Sr10Y5Ge6 [Pbam, No. 55], Sr and Ge on each other's sites, charge: 0 by ML-DFT-r2SCAN -> energy cost of swapping two nearby atoms 2.6 eV